A fitted model's guesses for known or invented materials:

One palladium and one arsenic atom with their lattice sites swapped in Cr2Pd8As (space group Immm, No. 71) (charge: 0) was studied in ML-r²SCAN, where its energy to exchange two nearby atoms equals 0.98 eV. One vanadium and one molybdenum atom with their lattice sites swapped in AgVMoTeO8 (space group P2/c, No. 13) (charge: 0) was studied in ML-r²SCAN, where its energy to exchange two nearby atoms equals 0.76 eV. Within ML-r²SCAN, one hydrogen and one lutetium atom with their lattice sites swapped in lutetium oxyhydroxide (space group P21/m, No. 11) (charge: 0) is found to have an energy to exchange two nearby atoms of 4.03 eV. Within ML-r²SCAN, Pd and Sn on each other's sites in LuPdSn (space group P-62m) (charge: 0) is found to have an energy to exchange two nearby atoms of 1.50 eV.